Estimates for ideal, clean interfaces

1. cubic niobium(100)/cubic molybdenum(100) interface: surrogate r²SCAN+rVV10 ideal work of separation 5.33 J/m^2
2. Fm-3m Al(111) on P-3m1 CaCd2Sb2(0001): surrogate r²SCAN+rVV10 (remark: this method failed a lab check: work of separation) ideal work of separation 0.9 J/m^2